Surrogate-model predictions

CdSnAs₂(100) on Cu₂ZnGeTe₄(001) / ML-estimated r2SCAN+rVV10 / work of separation 0.73 J/m²